Machine-learning estimates, not calculations

Formula & Space group & Case & Functional & Remark & Result \\
\hline
o-HfO₂ & No. 29 & K replacing Hf paired with Mn replacing Hf & estimated HSE06 hybrid DFT & - & complex binding energy (Fermi level at the host's own trapped hole's level, positive = bound) -0.67 eV \\
4H-SiC & No. 186 & I replacing Si paired with a F interstitial defect & estimated HSE06 hybrid DFT & - & complex binding energy (I_Si• + Fᵢ′ → (I_Si-Fᵢ)×, positive = bound) 1.18 eV \\
diamond cubic Si & - & substitutional Li impurity paired with a substitutional Zn impurity & estimated HSE06 hybrid DFT & shallow levels aren't counted & (1+/0) charge transition level above the VBM 0.05 eV \\
wurtzite GaN & P63mc & Ge on Ga's site next to Na on Ga's site & ML-estimated HSE06 hybrid DFT & - & complex binding energy (EF at midgap, positive = bound) 1.02 eV \\
diamond (C) & - & substitutional N impurity paired with a Fe interstitial defect & surrogate HSE06 hybrid DFT & - & complex binding energy (N_C′ + Feᵢ× → (N_C-Feᵢ)′, positive = bound) 2.68 eV \\
α-quartz SiO2 & P3221 & Re on Si's site next to interstitial H & estimated HSE06 hybrid DFT & shallow levels aren't counted & (2+/1+) charge transition level above the VBM 2.7 eV \\
corundum (Al₂O₃) & - & Ga replacing Al paired with Li replacing Al & ML-HSE06 hybrid DFT & - & complex binding energy (neutral defects, positive = bound) 0.09 eV \\